Estimates, from a fitted model

For each compound: ML-estimated a-axis length [Angstrom]; ML-estimated Debye temperature Θ_D [K]; ML-estimated temperature of fusion [K]; ML-estimated Young's modulus E [GPa]
CoP1.4Sb1.6 (Im-3), 8.42 401 1232 200
Fe0.42Co0.58Se (P4/nmm), 3.843 209 1145 55
Ta5Sn2In (I4/mcm), 8.17 251 1996 190
SrPr0.9Y0.1CoO4 (I4/mmm), 3.746 427 1844 170
Cu10Mn2Sb4Te13 (I-43m), 9.36 183 874 50